compound, symmetry, case, method, remark, result
LiSrGe2, #10, -, ML-r²SCAN, -, ρλ along the most favorable axis 20.0 ×10⁻¹⁶ Ω m²
Sr2TiTaTe6, #123, -, ML-r2SCAN+U, -, D(EF) 0.348 per eV per atom
RbTbBiB3W2O14, P21/m, -, ML-HSE, 4f levels left out, estimated Eg (with SOC) 4.51 eV
La3GeO2N3, #42, -, ML-HSE, -, optical index n 2.46
Fr2Cs6K4Sc3PdF24, P21/m, -, ML-r2SCAN shifted to the HSE06 gap, -, "n (E ∥ c, λ = 589 nm) 1.51"
Hf3Sn4, #63, -, ML-r²SCAN, -, interband ε2 at 1.5 eV 28.7
C6H8CdN10O2, Fdd2, -, ML-r2SCAN+rVV10 shifted to the HSE06 gap, -, direct optical absorption onset E_onset at 1 μm⁻¹ 5.74 eV
La2PtAuAl4, #38, -, ML-r²SCAN, -, wavelength of the dip in reflectivity 538 nm
Lu2Co15Ru3PtRh2, #139, -, ML-r²SCAN, -, spectral reflectance R(λ) at 550 nm 59.6 %
Ca2Ni2Ga, #15, "v_Ga^{0} center, Ga-rich", ML-r²SCAN, -, formation energy before relaxation 2.69 eV
Sc3B2, #94, -, ML-r2SCAN+rVV10, -, V/N 15.5 Å^3/atom
SrAu2F8, #2, -, ML-r2SCAN+rVV10, -, F_vib including zero-point energy at 1000 K -327 meV/atom